These calculated values have been blurred a little, so none is exact

Calculations on Zn at a Ga site next to Zn in place of one Ga atom in zinc-blende GaAs (F-43m) with approximate HSE06 yield a ε(-1/-2) measured down from the conduction band edge of 1.38 eV. With approximate HSE06, we obtain for Ge substituting for Si adjacent to substitutional Si on the N site in β-Si3N4 (remark: some electrons of Ge_Si–Si_N(-3) may be the host's own; Ge_Si–Si_N can rearrange into a lower defect) a -1/-3 level below the conduction band minimum of 0.65 eV. With approximate HSE06, we obtain for the Ga interstitial next to Al on the Ga sublattice in β-Ga2O3 a transition level below conduction band (+3/+1) of 1.08 eV. Calculations on an Al_Zr substitution next to a missing O atom in Hf0.5Zr0.5O2 in hafnia's polar orthorhombic form, with Hf and Zr in alternate (001) planes with approximate HSE06 yield a E_C − ε(+2/+1) of 4.95 eV.